Neural-network predictions for materials that may not exist.

Within ML-DFT-r2SCAN, tantalum vanadium cobalt selenide (Ta9V3Co4Se24) (space group I4/mmm, tetragonal) is found to have a C33 of 113 GPa.

the Ba-Pd-Ag compound BaPd4Ag (space group F-43m, cubic) was studied in ML-DFT-r2SCAN, where its interband contribution to ε_2 at 0.5 eV equals 42.6.

Within ML-DFT-r2SCAN, Rh3YO6 (space group P-1) (at 300 K) is found to have a median mean free path Λ of thermal energy carriers of 70 nm.

the Sr-Be-Cu compound SrBe5Cu7 (space group P-31m, trigonal) was studied in ML-DFT-r2SCAN, where its imaginary dielectric function ε_2(633 nm) equals 10.9.

Within ML-DFT-r2SCAN, ZrPdAgPt (space group P63mc) is found to have an interband contribution to ε_2 at 3 eV of 18.8.

thallium barium iodide (TlBa3I7) (space group I4/mmm, tetragonal) was studied in ML-r2SCAN shifted to the HSE06 gap+SOC, where its Δn at 589 nm equals 0.029.

thallium iridium oxide (TlIr2O6) (space group P2_1/m, monoclinic) was studied in ML-DFT-r2SCAN, where its maximum local spin magnetic moment μ_spin within a sphere equals 0.39 μB.

P-421m BaSe3(100) on Pnma CuSbS2(001) was studied in ML-r2SCAN+rVV10, where its shortest distance across the interface equals 2.43 Å.

lanthanum silicide (La4Si3) (space group R-3m, rhombohedral) was studied in ML-r2SCAN+rVV10, where its crystal binding energy relative to isolated atoms equals 5.14 eV/atom.

Within ML-DFT-r2SCAN, strontium aluminum silicide (Sr4Al3Si) (space group Pmm2, orthorhombic) is found to have a DOS at the Fermi level of 0.617 per eV per atom.

Within ML-DFT-r2SCAN, Sr16ZrGe15O48 (space group Fm-3m, cubic) is found to have a C11 of 331 GPa.

palladium cadmium phosphide (PdCd7P16) (space group P1, triclinic) was studied in ML-DFT-r2SCAN, where its IR intensity of the most intense mode equals 312 km/mol.

palladium tin antimonide (Pd3SnSb) (space group Cm, monoclinic) was studied in ML-DFT-r2SCAN, where its DOS at the Fermi level equals 0.340 per eV per atom.

Within ML-DFT-r2SCAN, Ca4Ta6Te19 (space group I23) is found to have a polaron mass for holes of 1.05 m_0.

the Ca-Ru-Ag compound CaRuAg (space group Imma, orthorhombic) was studied in ML-DFT-r2SCAN, where its interband contribution to ε_2 at 0.5 eV equals 32.8.

lanthanum calcium tin nitride (LaCa6Sn3N2) (space group Cmmm, orthorhombic) was studied in ML-DFT-r2SCAN, where its C44 equals 35.3 GPa.

NiAl(110) on Ti-ended Ti2AlC(0001) (211 MAX structure) was studied in ML-r2SCAN+rVV10 (remark: this method failed a lab check), where its contact angle equals 0 deg.

Within ML-r2SCAN+U, indium gallium titanium oxide (In2GaTiO6) (space group R3, rhombohedral) (at 300 K) is found to have a lattice thermal diffusivity (D_lat) of 2.32 mm²/s.

Ba3CdP3F23 (space group P2_1/c, monoclinic) (at 300 K) was studied in ML-DFT-r2SCAN, where its lattice thermal diffusivity (D_lat) equals 0.280 mm²/s.

the Y-Sc-Ru compound Y3ScRu8 (space group R3m, rhombohedral) was studied in ML-DFT-r2SCAN, where its electronic DOS g(E_F) equals 0.86 per eV per atom.

non-crystalline Ge27Sb20Se26Te27 was studied in ML-r2SCAN+rVV10 (remark: a learned potential made the glass), where its average bond distance equals 2.669 Å.

Within ML-r2SCAN with HSE06 band edges, the W_Sm defect in samarium tungsten oxide (Sm2WO6) (space group P2_12_12_1, orthorhombic) (in the growth that favours it most) (remark: further charges may be stable) is found to have a formation energy at the VBM for charge state +2 of -4.66 eV.

Within ML-r2SCAN+rVV10, calcium lanthanum nickel antimonide (CaLaNi2Sb2) (space group P6_3/mmc, hexagonal) is found to have a wavelength at the reflectance minimum of 470 nm.

Within ML-DFT-r2SCAN, niobium gallium selenide (Nb4GaSe5) (space group Im-3m, cubic) is found to have an interband contribution to ε_2 at 0.75 eV of 15.5.